Estimated by a model fitted to DFT

molybdenum disilicide-type WSi₂(110) with a TiN(001) overlayer by surrogate r2SCAN+rVV10 (remark: this method has passed no lab check, and failed one on pairs that react) → W_sep 2 J m-2